# Learned estimates of DFT results for possibly hypothetical materials

When GeTi$_{2}$O (#65) is calculated with ML-r2SCAN, the bulk modulus is 157 GPa.

When a-Ga–Sn–Ge–Se (16 at.% Ga, 8 at.% Sn, 25 at.% Ge and 51 at.% Se) is calculated with ML-r2SCAN+rVV10 (remark: a learned potential made the glass), the formation energy is -0.31 eV/atom.

When K$_{2}$Ag$_{4}$Mo$_{2}$RhI$_{6}$O$_{26}$ (#148) is calculated with ML-r2SCAN, the hole mass is 12.1 m_e.

When a-Ge–Si–As–Te (14 at.% Ge, 26 at.% Si, 5 at.% As and 55 at.% Te) is calculated with an ML model of a learned potential, the density is 4.51 g/cm³.

When the Si$_{0.3125}$Ge$_{0.6875}$/In$_{0.25}$Al$_{0.75}$P interface, strained to Si (110) is calculated with ML-HSE06 + SOC (remark: this method failed a lab check), the electron barrier from the first layer into the second is -0.09 eV.

When the (100) surface of BaBe2SiO5 (P21) (from the bulk band edges) is calculated with ML-r2SCAN, the ionization energy is 5.41 eV.

We ran ML-r2SCAN and r2SCAN+rVV10 on C13H9NO2 (P21) and found that its electronic permittivity is 3.20.

We ran ML-r2SCAN+D3 on a-Ge–Sb–Se (10 at.% Ge, 28 at.% Sb and 62 at.% Se) (remark: a learned potential made the glass) and found that its formation energy is -0.19 eV/atom.

We ran an ML model of a dielectric-dependent hybrid + SOC on the Ba$_{0.5}$Sr$_{0.5}$TiO$_{3}$/LaYO$_{3}$ interface, strained to PbZr$_{0.25}$Ti$_{0.75}$O$_{3}$ (001) (remark: this method failed a lab check) and found that its electron barrier from the first layer into the second is 3.29 eV.

We ran ML-G0W0 with spin-orbit coupling on ordered Mg$_{1.5}$Zn$_{0.5}$SbN$_{3}$ (#4) and found that its predicted band gap is 2.72 eV.

When NaGd$_{2}$(CO$_{3}$)$_{3}$F (#187) is calculated with ML-r2SCAN, the electronic permittivity is 2.90.

We ran ML-r2SCAN on Mg$_{3}$ZnN (#221) and found that its plasma frequency is 4.80 eV.

When orthorhombic Ca$_{2}$SiO$_{4}$(100) on an orthorhombic BaSiN$_{2}$(010) substrate is calculated with ML-r2SCAN+rVV10 with HSE06 band edges, the valence offset (film less substrate) is -2.89 eV.

We ran ML-HSE06 + SOC on GaAs0.875Sb0.125/GaAs0.0625Sb0.9375 on GaP(001) (remark: this method failed a lab check) and found that its hole barrier from the first layer into the second is -0.90 eV.

When Hf2Ir3Pt9Rh12 (P6/mmm) is calculated with ML-r2SCAN, the plasma frequency is 4.51 eV.

When amorphous Ta44La28Se28 oxide is calculated with an ML model of a learned potential, the density is 5.97 g/cm³.

When a (001)-oriented surface of Tl$_{2}$Bi$_{2}$O(NbO$_{4}$)$_{2}$ (#14) is calculated with ML-r2SCAN, the surface energy is 0.22 J/m2.

When amorphous Si40B35Al25 oxynitride with 52% N is calculated with ML-r2SCAN+rVV10 (remark: a learned potential made the glass), the density is 2.61 g/cm³.

We ran ML-r2SCAN on the amorphous SiO$_{2}$/HfO$_{2}$ interface modified by an oxide layer of 75 at.% Sc and 25 at.% La on a cation basis (remark: a learned potential made the glass; this method failed a lab check; the HfO2 is largely crystalline) and found that its threshold shift is -0.282 V.

We ran ML-r2SCAN+U on Sr$_{16}$Ni$_{4}$Ru$_{3}$S$_{9}$O$_{48}$ (#139) and found that its bulk modulus is 123 GPa.

When a (211)-oriented surface of Sc$_{3}$Zn$_{9}$GaNi$_{3}$ (#61) is calculated with ML-RPBE, the adsorption energy of H by RPBE is -0.54 eV.

We ran ML-r2SCAN on YGe on CdSe(0001) and found that its interface energy is -1.45 J/m².

We ran ML-HSE06 on an O dopant on a Te site (OTe) in BiSiTe$_{3}$ (#162) (remark: further charges may be stable) and found that its transition level above valence band (0/-1) is 1.00 eV.

We ran ML-r2SCAN+rVV10 on monolayer MoSe2 on Hf(0001) and found that its unrelaxed work of separation is 2.11 J/m².